Within ML-r2SCAN+rVV10, a Pd (111)/TaN-terminated ε-TaN-structured TaN (11−21) stack (remark: this method failed a lab check) is found to have an interfacial cleavage energy of 3.58 J/m².
Within ML-r2SCAN, CuMgF6 (R-3) (remark: without LO-TO splitting) is found to have a highest optical phonon frequency at Γ of 596 1/cm.
Within ML-r2SCAN, the MgCsP(110) surface (#129) (from the bulk band edges) is found to have a valence band maximum below the vacuum level of 2.70 eV.
Ga5PdRhSr (#44) was studied in ML-r2SCAN, where its ΔE_f equals -0.59 eV/atom.
Within ML-r2SCAN+rVV10, GeTe3 (#62) is found to have a Drude plasma frequency of 2.30 eV.
amorphous S57Ga16Te16Si11 was studied in ML-r2SCAN+D3 (remark: a learned potential made the glass), where its formation energy E_f equals -0.44 eV/atom.
GaN (0001) with a ZrB12 overlayer was studied in ML-r2SCAN with HSE06 band edges (remark: this method failed a lab check), where its electron Schottky barrier equals 1.39 eV.
Within ML-HSE06 + spin-orbit coupling, the AlAs0.875P0.125/In0.75Al0.25P heterojunction, strained to Si0.25Ge0.75 (110) (remark: this method failed a lab check) is found to have a VBO (AlAs0.875P0.125 relative to In0.75Al0.25P) of -0.13 eV.
Within ML-r2SCAN+rVV10, amorphous In2O3–PbO (34.2 mol% In2O3, 65.8 mol% PbO) (remark: a learned potential made the glass) is found to have an elastic modulus (E) of 47.4 GPa.
C20H10O18Sm2 (#2) was studied in ML-r2SCAN+rVV10, where its CBM effective mass equals 5.7 mₑ.
Within ML-r2SCAN+rVV10, H29C33N7Cl2O3 (P-1) is found to have a CBM effective mass of 10.8 mₑ.
amorphous B45C39Tc16 (2.909 g/cm3) was studied in ML-r2SCAN+rVV10 (remark: a learned potential made the glass), where its elastic modulus (E) equals 455 GPa.
Within ML-r2SCAN, Mo3S4 on β-Ga2O3(-201) is found to have a γ_int of 1.17 J/m².
the amorphous Zr0.6Sm0.4S1.8/GaSb heterojunction was studied in ML-r2SCAN with hybrid band edges (remark: a learned potential made the glass; this method failed a lab check; 4f levels left out), where its conduction band offset (Zr0.6Sm0.4S1.8 relative to GaSb) equals 1.08 eV.
RbPO2F2 (#62) was studied in ML-PBEsol, where its bulk modulus B equals 15.1 GPa.
Li on Cd's site in BeCdSi2P4 (I-4) was studied in ML-HSE06 (remark: further charges may be stable), where its acceptor ionization energy (0/-) equals 0.07 eV.